Predictions of a model fitted to DFT for materials that may not exist (not simulated directly):

Rb2CuClF3 [P-1, No. 2] by ML-r2SCAN => mean electron mass 18 electron masses